Machine-learning estimates, not calculations

Ti<sub>5</sub>Si<sub>3</sub> (0001)/Cu<sub>3</sub>PSe<sub>4</sub> (010) was studied in ML-estimated r2SCAN+rVV10 (remark: this method failed a lab check: work of separation), where its separation work equals 3.17 J/m2. Within ML-estimated r2SCAN+rVV10, Nb<sub>6</sub>C<sub>5</sub> (11-1)/Th (111) is found to have a separation work of 3.45 J/m2. Within ML-estimated r2SCAN+rVV10, F-43m BN(100) on Fm-3m NaF(100) is found to have a separation work of 0.7 J/m2. Ni<sub>3</sub>S<sub>2</sub> (01-12)/P (010) was studied in ML-estimated r2SCAN+rVV10 (remark: this method failed a lab check: work of separation), where its separation work equals 2 J/m2. Within ML-estimated r2SCAN+rVV10, KBr (110)/AlP (110) is found to have a separation work of 0.4 J/m2. Within ML-estimated r2SCAN+rVV10, hexagonal La (0001)/Zr<sub>2</sub>InN (10-10) is found to have a separation work of 1.74 J/m2. P63/mmc Zr(0001) on P42/nmc HfO2(101) was studied in ML-estimated r2SCAN+rVV10 (remark: this method failed a lab check: work of separation), where its separation work equals 2.15 J/m2. Within ML-estimated r2SCAN+rVV10, Ag (110)/RuSb<sub>2</sub> (010) (remark: this method failed a lab check: work of separation) is found to have a separation work of 1.57 J/m2. Within ML-estimated r2SCAN+rVV10, Pmmn Ag3Sn(021) on Fm-3m Co2MnSi(211) is found to have a separation work of 2.54 J/m2. Within ML-estimated r2SCAN+rVV10, Pm-3n W(100) on Fm-3m La(100) is found to have a separation work of 3.61 J/m2. Within ML-estimated r2SCAN+rVV10, Fe (110)/Ag (100) is found to have a separation work of 2.83 J/m2. Within ML-estimated r2SCAN+rVV10, MoGe<sub>2</sub> (001)/monoclinic HfO<sub>2</sub> (11-1) (remark: this method failed a lab check: work of separation) is found to have a separation work of 1.58 J/m2. LaMg (110)/VIr<sub>3</sub> (100) was studied in ML-estimated r2SCAN+rVV10, where its separation work equals 3.89 J/m2. Hf<sub>5</sub>Ge<sub>3</sub> (10-11)/Fe (110) was studied in ML-estimated r2SCAN+rVV10, where its separation work equals 3.66 J/m2. Within ML-estimated r2SCAN+rVV10, Fm-3m Ag(100) on Fm-3m LaSb(100) is found to have a separation work of 1.36 J/m2. Within ML-estimated r2SCAN+rVV10, Co<sub>2</sub>MnGa (110)/LaCuO<sub>3</sub> (10-14) is found to have a separation work of 3.42 J/m2. TiW (110) [bcc (110)]/cubic CdSe (110) was studied in ML-estimated r2SCAN+rVV10 (remark: this method failed a lab check: work of separation), where its separation work equals 2.22 J/m2. Within ML-estimated r2SCAN+rVV10, TaB (010)/NiSi (011) is found to have a separation work of 4.59 J/m2. YMg (110)/MgGeN<sub>2</sub> (010) was studied in ML-estimated r2SCAN+rVV10 (remark: this method failed a lab check: work of separation), where its separation work equals 2.41 J/m2. Within ML-estimated r2SCAN+rVV10, Fm-3m Pb(111) on Cmcm YSi(001) is found to have a separation work of 1.3 J/m2. YPt<sub>3</sub> (110)/Mg (10-11) was studied in ML-estimated r2SCAN+rVV10, where its separation work equals 4 J/m2. NdB<sub>6</sub> (111)/TaSe<sub>3</sub> (10-1) was studied in ML-estimated r2SCAN+rVV10, where its separation work equals 0.54 J/m2. Within ML-estimated r2SCAN+rVV10, Pm-3m SrHg(100) on I4/mmm Gd2BiO2(001) is found to have a separation work of 2.56 J/m2. HfN (100)/MgTe<sub>2</sub> (100) was studied in ML-estimated r2SCAN+rVV10 (remark: this method failed a lab check: work of separation), where its separation work equals 1.26 J/m2.